Estimates, from a fitted model

For each compound: ML-estimated elastic constant C11 [GPa]; ML-estimated bulk modulus B [GPa]; ML-estimated formation enthalpy [eV atom⁻¹]; ML-estimated Debye temperature [K]
Al5In2N7 325 180 -1.16 670
Ag4AuCl7 34.9 29 -0.54 142
NaHg3Br7 24.7 17 -0.79 106
NdMnBrO2 142 71 -2.75 277
RbHg2I3Br 21.4 12 -0.78 94.1
Co2B0.9Al0.1 368 240 -0.25 557
HoPSe4 72 35 -0.97 195
TaAu 272 210 -0.13 259
PdRuO2 260 190 -0.78 383
KZn4Ge2BrO11 118 68 -1.60 354
CeCo4Ge12 205 110 -0.28 368
CsI0.5Br0.5 28.6 14 -1.96 134
As7Cl3 30.0 15 -0.30 180
ScMnCu2 (Fm-3m, No. 225) 124 100 -0.21 337
Rb2AgBiCl6 43.1 27 -1.48 164
KCaF3 (Pm-3m, No. 221) 113 50 -3.73 419
CsBaF3 (Pm-3m, No. 221) 68 37 -3.64 226
Al0.94Ga0.06 114 77 -0.05 427
Ho2FeSn2Co4 183 120 -0.41 310
ReAg2 248 150 0.34 279
Hf3Ho3FeO12 294 180 -3.56 425
AuAsS4 25.3 15 -0.06 163
Tm2Ti2MoO9 284 170 -3.27 470
CsCuF3 48.8 30 -2.37 228
Sr0.5Ba0.5F2 102 60 -4.20 314
Sr2Pt17 290 210 -0.24 237
Ti0.28V0.72 178 140 -0.03 335
Y2TlP3S11 51 30 -1.00 238
NbTiNi 241 170 -0.26 346
Ag0.97Au0.03 128 110 0.00 224
La1.89Sr0.11CuO4 252 140 -2.94 414
Si0.84H0.16 132 63 -0.02 503